Surrogate-model predictions

Q: What does ML-HSE06 give for a single Mo atom replacing B directly beside Si at a site normally held by B in zinc-blende BAs (remark: shallow levels aren't counted)?
A: The position of the +3/+2 level above the VBM is 0.07 eV.

Q: What does estimated HSE06 give for the Al_Ge-Zn_Ge complex in alpha-Ge (remark: shallow levels aren't counted)?
A: The position of the -2/-3 level above the VBM is 0.52 eV.

Q: What does ML-predicted HSE06 give for one C atom in place of a host O atom adjacent to an interstitial C atom in alpha-quartz SiO2 (space group P3221) (remark: shallow levels aren't counted)?
A: The -1/-2 ionization level above the VBM is 6.99 eV.

Q: What does estimated HSE give for Te on Si's site next to vanadium (V, which isn't a vacancy) on Si's site in 4H-SiC (space group P63mc) (remark: shallow levels aren't counted)?
A: The transition level above valence band (+3/+2) is 0.17 eV.

Task: estimate the ML-predicted HSE06 result for the 1NN complex of a single Ge atom replacing Al with the H interstitial in θ-Al2O3 (remark: shallow levels aren't counted).
Answer: transition level above valence band (+2/0) 3.43 eV

Q: What does surrogate HSE06 give for beryllium replacing a carbon atom paired with a palladium atom occupying a carbon site in diamond (remark: shallow levels aren't counted)?
A: The -1/-2 charge-state transition energy above the VBM is 4.74 eV.

Q: What does estimated HSE06 give for P at an O site beside a Na atom occupying a Hf site in monoclinic HfO2 (remark: shallow levels aren't counted)?
A: The ε(-2/-4) − E_V is 3.54 eV.

Q: What does ML-HSE06 give for interstitial H next to interstitial K in monoclinic ZrO2 (space group P21/c) (remark: shallow levels aren't counted)?
A: The location of ε(+2/0) above the valence band edge is 3.74 eV.